The (001) surface plane of Rh5Ir3 in Cmmm was studied in ML-r2SCAN, where its CO adsorption energy (r2SCAN) equals -2.33 eV.

Within ML-r2SCAN, Mg2Cd3Se5 in I-4m2 is found to have a B_0 of 50.5 GPa.

The point defect V_Sb in La2ScCu3Sb4 in I-42d (in the growth that favours it most) was studied in ML-r2SCAN with HSE06 band edges (remark: further charges may be stable), where its formation energy for E_F in the middle of the band gap equals 2.55 eV.

YTi4N5 in Immm was studied in ML-PBEsol, where its ΔE_f equals -1.81 eV atom⁻¹.

Bi2O3(010) (bismite type) covered by In(101) was studied in ML-r2SCAN+rVV10 (remark: this method failed a lab check), where its work of separation equals 0.50 J m⁻².

Within ML-r2SCAN+rVV10, OsO2(101) (rutile type) covered by Re(0001) (remark: this method failed a lab check) is found to have a work of separation of 3.39 J m⁻².

Within ML-r2SCAN+rVV10, YZnSb in P3m1 is found to have a plasma frequency of 1.51 eV.

Within ML-r2SCAN with HSE06's shift, Si0.57P0.31La0.12O2.095 glass (remark: a learned potential made the glass; this method failed a lab check) is found to have an estimated Tauc gap of 6.83 eV.